The (221) surface plane of Cr3AlO (No. 221) was studied in ML-r2SCAN+rVV10, where its surface energy σ equals 1.81 J m-2.
Within ML-r2SCAN+rVV10, amorphous SiO2-B2O3-BaO-GeO2 (12.9 mol% BaO, 11.8 mol% GeO2 and 7.5 mol% B2O3, balance SiO2) (remark: a learned potential made the glass) is found to have a ΔE_f of -2.82 eV atom⁻¹.
ordered BiI1.5Br1.5 (No. 1) was studied in ML-HSE06+D3, where its formation energy equals -0.60 eV atom⁻¹.
a lead(111) contact to 1L-GeS was studied in ML-r2SCAN+rVV10, where its unrelaxed interfacial cleavage energy equals 0.45 J m-2.
the berlinite-structured aluminum phosphate (10−12)/tantalum(110) interface was studied in ML-r2SCAN+rVV10 with HSE06 band edges, where its electron injection barrier equals 2.82 eV.
HfTi6BiSb2Ru2 (No. 5) was studied in ML-r2SCAN, where its incompressibility equals 137 GPa.
amorphous As17Se68Si15 was studied in ML-HSE06 (remark: a learned potential made the glass), where its predicted bandgap without tail states equals 2.53 eV.
Within ML-r2SCAN, Ca2FeCo3Ge4 (P4/mnc) is found to have a predicted VBM–CBM gap of 0.00 eV.
Within ML-r2SCAN, BiMo on amorphous HfO2 (remark: a learned potential made the glass) is found to have a work of separation with slabs frozen at the interface geometry of 0.22 J m-2.
Within ML-r2SCAN, Zr2Ta2Rh (I-4m2) is found to have an incompressibility of 158 GPa.
Within ML-r2SCAN+D3, amorphous Ge19S49Si32 (remark: a learned potential made the glass) is found to have a predicted bandgap without tail states of 1.95 eV.
the hafnium silicate–crystalline WZr interface, interfacial oxygen 7 nm⁻² was studied in ML-r2SCAN (remark: a learned potential made the glass; this method failed a lab check), where its effective work function (EWF) equals 3.95 eV.
a Pd3Sn contact on silicon(111) was studied in ML-r2SCAN with HSE06 band edges (remark: this method failed a lab check), where its electron injection barrier equals 0.62 eV.
The (110) surface plane of ordered BaTe0.25S0.75 (No. 65) (from the bulk band edges) was studied in ML-HSE06, where its ionization energy equals 4.97 eV.
Within ML-r2SCAN, a-SiO2/(Ag,V)O_x/a-HfO2 (Ag:V = 50:50 in the interlayer) (remark: a learned potential made the glass; this method failed a lab check; the HfO2 is largely crystalline) is found to have a threshold voltage shift of -0.616 V.
Within ML-HSE06 + SOC, the gallium antimonide–Al0.0625Ga0.9375As0.3125Sb0.6875 heterointerface, strained to InAs (001) (remark: this method failed a lab check) is found to have a conduction band offset ΔE_c (positive if lower in GaSb) of -0.29 eV.
Within ML-r2SCAN+rVV10, CsH2TeI (Pmma) is found to have an electron effective mass of 0.51 m₀.
the zirconia–crystalline W3Ti interface, interfacial oxygen 4.5 nm⁻² was studied in ML-r2SCAN (remark: a learned potential made the glass; this method failed a lab check), where its effective work function (EWF) equals 3.98 eV.
crystalline HfVN2 on amorphous ZrO2 with 7 O/nm² between them was studied in ML-r2SCAN (remark: a learned potential made the glass; this method failed a lab check), where its effective work function (EWF) equals 4.52 eV.
The (221) surface of Mn3Pd5 (Cmmm) was studied in an ML model of the study of adsorption in HSE06 (starting from r2SCAN+rVV10's structures), where its HSE06 ΔE_ads(O) equals 0.16 eV.
Within ML-r2SCAN, Sr2ZnAlN3 (No. 4) is found to have a formation energy of -0.90 eV atom⁻¹.
an YGe contact on β-Ga2O3(100) was studied in ML-r2SCAN with HSE06 band edges (remark: this method failed a lab check), where its electron injection barrier equals 0.08 eV.
Al0.375Ga0.625Sb/GaAs0.0625Sb0.9375 on InP(110) was studied in ML-HSE06 + SOC (remark: this method failed a lab check), where its valence band offset ΔE_v (positive if lower in GaAs0.0625Sb0.9375) equals -0.10 eV.
Within ML-r2SCAN, LaNiRuGe2 (No. 119) is found to have a formation energy of -0.69 eV atom⁻¹.